Estimated by a model fitted to DFT

With ML-estimated HSE06, we obtain for Lu on Hf's site next to interstitial Fe in HfO2 (Pca21) (remark: shallow levels aren't counted) a charge-state transition level (-/3-) referenced to the VBM of 5.52 eV.

Calculations on a Se–F defect pair (Se(Si)–F(i)) in 4H-silicon carbide (P6_3mc, no. 186) with ML-predicted HSE06 (remark: shallow levels aren't counted) yield a charge-state transition level (0/-) referenced to the VBM of 2.53 eV.

Calculations on a Li–Lu defect pair (Li(In)–Lu(In)) in c-indium(III) oxide with ML-predicted HSE06 (remark: shallow levels aren't counted) yield a charge-state transition level (-/2-) referenced to the VBM of 1.32 eV.

With estimated HSE06, we obtain for a Cu–La defect pair (Cu(Al)–La(Al)) in sapphire (aluminum oxide) (remark: shallow levels aren't counted) a charge-state transition level (+/0) referenced to the VBM of 0.99 eV.